# Output of a DFT surrogate for materials that may not exist (not first-principles results)

Calculations on Bi2Mo3Te3 in P2_1/m, no. 11 with ML-r²SCAN+rVV10 yield a predicted band gap of 0.0 eV.

Calculations on migration of the S vacancy in ordered SnP2PbSe4.5S1.5 in Cc, no. 9 (ion charge: -2, path: the easiest) with ML-HSE06 on a learned potential's paths yield an Em of 1.0 eV.

With ML-r²SCAN with HSE06 band edges, we obtain for a Sr-on-Sn antisite (Sr_Sn) in SrSnO3 (strontium stannate) in Pnma, no. 62 (in the growth that favours it most) (remark: further charges may be stable) a formation energy for EF in the middle of the band gap of 3.7 eV.

Calculations on Al2GeO5 in Amm2, no. 38 with ML-hybrid DFT (HSE06) yield a predicted band gap of 5.3 eV.

With ML-DFT (r2SCAN), we obtain for SrAgZnAl2 in Imm2, no. 44 a bulk elastic modulus of 61 GPa.

With ML-DFT (r2SCAN), we obtain for Ca6Ni2Au in I-4, no. 82 a Drude plasma energy ħΩ_p of 2.4 eV.

With ML-r²SCAN+rVV10, we obtain for a two-layer Ca2Al2S5 slab (remark: this method failed a lab check) a separation work of 0.26 J/m^2.

With ML-r²SCAN+rVV10, we obtain for the (31-1) face of BaMgCa2Se4 in P2/m, no. 10 (from the bulk band edges) an ionization potential of 4.7 eV.

With ML-r²SCAN+rVV10, we obtain for Sr2MgS3 in P-3m1, no. 164 a bulk elastic modulus of 60 GPa.

With ML-r²SCAN with HSE06 band edges, we obtain for a substitutional W impurity at the Nb site (W_Nb) in monoclinic double perovskite Sr2InNbO6 (remark: further charges may be stable) a charge-state transition level (1+/0) referenced to the VBM of 4.1 eV.

Calculations on a GaSb/MgTe0.0625Se0.9375 heterostructure on GaSb(001) with ML-HSE06 + SOC (remark: this method failed a lab check) yield a CBO (MgSe0.9375Te0.0625 − GaSb) of 0.3 eV.

Calculations on P42/mnm GeO2(101) on Fm-3m ZrN(100) with ML-r²SCAN+rVV10 (remark: this method failed a lab check) yield an interface separation energy of 2.8 J/m^2.

With ML-r²SCAN+rVV10 with HSE06 band edges, we obtain for P-3m1 PtTe2(0001) on R-3 La4Ti3O12(0001) (remark: this method failed a lab check) a Schottky barrier height for electrons of 2.6 eV.

Calculations on Sr2TiO4 in P31m with ML-DFT (r2SCAN) yield a clamped-ion permittivity ε∞ computed with the r2SCAN functional of 3.5.

Calculations on an Ir(001)/TaN-terminated Ta2N(−12−11) stack with ML-r²SCAN+rVV10 (remark: this method failed a lab check) yield a work of interfacial separation per unit area of 5.7 J/m^2.

With ML-DFT (r2SCAN), we obtain for the neutral vanadium vacancy (Vac_V) in VSiAs in C2/m, no. 12 (V-rich) a defect formation enthalpy ΔHf of 2.7 eV.

Calculations on GaF3 (gallium trifluoride) in Fd-3m, no. 227 with ML-r²SCAN+U yield a me* of 0.5 m_0.

With ML-DFT (r2SCAN), we obtain for a single Ca ↔ Cu site swap in CaCu2P4 in Fddd, no. 70 (charge: 0) a total energy change on exchanging the positions of two nearby atoms of 2.9 eV.

Calculations on a LaIn0.25Ga0.75O3/NaTaO3 heterostructure on La0.5Bi0.5ScO3(001) with an ML model of a dielectric-dependent hybrid + SOC (remark: this method failed a lab check) yield a VBO (LaGa0.75In0.25O3 − NaTaO3) of 0.0 eV.

With ML-hybrid DFT (HSE06), we obtain for BaHgSiTe4 in Ama2, no. 40 a predicted band gap of 1.4 eV.

With ML-DFT (r2SCAN), we obtain for the (010) face of Bi5O2NS4 in C2/m, no. 12 (from the bulk band edges) an ionization potential of 5.0 eV.

With ML-DFT (PBEsol), we obtain for the (10-10) face of SrSiO3 (strontium metasilicate) in P6_3/mmc, no. 194 an ionization potential of 4.5 eV.

With ML-r²SCAN with HSE06 band edges, we obtain for the InGaP2(001)/Zr2Rh interface (remark: this method failed a lab check) a Schottky barrier height for electrons of 0.7 eV.

With ML-DFT (r2SCAN), we obtain for crystalline TcMoC2/amorphous HfO2 (remark: a learned potential made the glass; this method failed a lab check) an effective work function (EWF) of 4.4 eV.